According to ML-r²SCAN, HfMn on amorphous HfSiO4 (remark: a learned potential made the glass) has an unrelaxed interfacial separation energy per unit area of 2.54 J/m².
According to ML-r2SCAN with HSE06's shift, amorphous Ag57La33Ti10 oxide (remark: a learned potential made the glass; this method failed a lab check) has an estimated Tauc gap energy ET of 2.85 eV.
According to ML-r²SCAN, a dilute Cu solute in Ni (Fm-3m) has a ΔH_sol (elemental solute reference) of 0.18 eV.
According to ML-r²SCAN, Ti4TcN5 (C2/m) has a K0 of 301 GPa.
According to ML-r²SCAN, germanium dissolved at low concentration in Ti (P6₃/mmc, #194) has a ΔH_sol (elemental solute reference) of -1.35 eV.
According to ML-HSE06, Ba3CaRe2O9 (P-3m1) has an estimated bandgap energy of 0.39 eV.
According to ML-r²SCAN, K₂PrHo₃Se₆S (P2₁/m, #11) has an electronic contribution to the dielectric constant of 5.46.
According to ML-r2SCAN+rVV10, amorphous Zr42Si40Ta18 oxide (remark: a learned potential made the glass) has a per-atom formation energy of -3.23 eV/atom.